Machine-learning estimates, not calculations

TiAl (101)/Cu2O (111) interface by ML-r2SCAN+rVV10 (remark: this method failed a lab check: a work of adhesion's change between two substrates) → interfacial work of separation 3.1 J/m²
P63/mmc Zr3Al3C5(0001) on P-6m2 ZrTe(10-11) by ML-r2SCAN+rVV10 → interfacial work of separation 2.1 J/m²
Al (111) (Fm-3m) grown on W2B (101) (I4/mcm) by ML-r2SCAN+rVV10 → interfacial work of separation 4 J/m²
I4/mmm NbPd3(101) on I4/mmm In(110) by ML-r2SCAN+rVV10 → interfacial work of separation 3.1 J/m²
PtCoO2 (01-12) (R-3m) grown on RbNdS2 (10-14) (R-3m) by ML-r2SCAN+rVV10 (remark: this method failed a lab check: work of separation) → interfacial work of separation 0.9 J/m²
Ni3Sn4 (100) (C2/m) grown on V2AlC (0001) (P6_3/mmc) by ML-r2SCAN+rVV10 → interfacial work of separation 3.8 J/m²
YB4 (110) (P4/mbm) grown on SrMg (100) (Pm-3m) by ML-r2SCAN+rVV10 → interfacial work of separation 2.7 J/m²
Ir (001)/CoSi2 (110) interface by ML-r2SCAN+rVV10 (remark: this method has passed no lab check, and failed one on pairs that react) → interfacial work of separation 5.1 J/m²
CaSnF6 (01-12) (R-3) grown on SnO2 (100) (P4_2/mnm) by ML-r2SCAN+rVV10 → interfacial work of separation 0.9 J/m²
P4/mmm TaRu(111) on P6/mmm TaB2(10-11) by ML-r2SCAN+rVV10 → interfacial work of separation 4 J/m²
Fddd TiGe2(010) on Pmmn Cu3Al(001) by ML-r2SCAN+rVV10 → interfacial work of separation 2.3 J/m²
Be (10-10) (P6_3/mmc) grown on ZrGe (001) (Pnma) by ML-r2SCAN+rVV10 → interfacial work of separation 2.5 J/m²
ZrRu (110) (Pm-3m) grown on Mg2Si (110) (Fm-3m) by ML-r2SCAN+rVV10 (remark: this method failed a lab check: work of separation) → interfacial work of separation 3 J/m²
Te2O5 (001) (P2_1) grown on Mg2SiO4 (010) (Pnma) by ML-r2SCAN+rVV10 → interfacial work of separation 1 J/m²
LaMg (110) (Pm-3m) grown on YScO3 (001) (Pnma) by ML-r2SCAN+rVV10 (remark: this method failed a lab check: work of separation) → interfacial work of separation 1.9 J/m²
Ba (110)/N-terminated tungsten carbide-structured TaN (0001) interface by ML-r2SCAN+rVV10 (remark: this method has passed no lab check, and failed one on pairs that react) → interfacial work of separation 3.6 J/m²
MgSe2 (110) (Pa-3) grown on HgI2 (001) (P4_2/nmc) by ML-r2SCAN+rVV10 → interfacial work of separation 0.2 J/m²
WB (001) (I4_1/amd) grown on HfO2 (001) (P4_2/nmc) by ML-r2SCAN+rVV10 (remark: this method failed a lab check: work of separation) → interfacial work of separation 1.5 J/m²
Pm-3m PrMg(110) on Pnma YScO3(001) by ML-r2SCAN+rVV10 (remark: this method failed a lab check: work of separation) → interfacial work of separation 1.8 J/m²
NiTe2 (0001) (P-3m1) grown on Ta3B2 (100) (P4/mbm) by ML-r2SCAN+rVV10 → interfacial work of separation 2.2 J/m²
Pnma BaBr2(001) on R-3m NaScO2(0001) by ML-r2SCAN+rVV10 → interfacial work of separation 0.7 J/m²
CuAu(101) on IrSi(011) (MnP structure) by ML-r2SCAN+rVV10 (remark: this method has passed no lab check, and failed one on pairs that react) → interfacial work of separation 2.6 J/m²
Si2N2O (010) (Cmc2_1) grown on ZrSe2 (0001) (P-3m1) by ML-r2SCAN+rVV10 → interfacial work of separation 0.3 J/m²
Cu6Sn5 (110) (C2/c) grown on YCu5 (10-10) (P6/mmm) by ML-r2SCAN+rVV10 → interfacial work of separation 2.7 J/m²
Zr (10-11) (P6_3/mmc) grown on Sr2Sn (001) (Pnma) by ML-r2SCAN+rVV10 (remark: this method failed a lab check: work of separation) → interfacial work of separation 1.6 J/m²
P4/mbm Nb3Si2(100) on I4/mcm Nb5Si3(110) by ML-r2SCAN+rVV10 → interfacial work of separation 4.2 J/m²
NbPd3 (101) (I4/mmm) grown on Pd4S (110) (P-42_1c) by ML-r2SCAN+rVV10 → interfacial work of separation 4.9 J/m²
HgIn (11-20) (R-3m) grown on Ru7B3 (10-10) (P6_3mc) by ML-r2SCAN+rVV10 → interfacial work of separation 2.5 J/m²
LuRh2 (111) (Fd-3m) grown on Ta4AlC3 (0001) (P6_3/mmc) by ML-r2SCAN+rVV10 → interfacial work of separation 5.3 J/m²
W (110) (Im-3m) grown on AlF3 (10-11) (R-3c) by ML-r2SCAN+rVV10 (remark: this method failed a lab check: work of separation) → interfacial work of separation 0.9 J/m²
Cmce Ga(100) on Pm-3m TiRe(100) by ML-r2SCAN+rVV10 → interfacial work of separation 4.2 J/m²
IrSi (010) (Pnma) grown on Mg (10-11) (P6_3/mmc) by ML-r2SCAN+rVV10 → interfacial work of separation 2.6 J/m²